formula & functional & remark & VBO (In$_{0.5625}$Al$_{0.4375}$As$_{0.25}$P$_{0.75}$ relative to GaAs$_{0.5625}$P$_{0.4375}$) [eV] \\
\hline
In$_{0.5625}$Al$_{0.4375}$As$_{0.25}$P$_{0.75}$/GaAsP (P content 43.75%) heterostructure grown on GaAs(001) & ML-HSE06+SOC & this method failed a lab check & -0.36 \\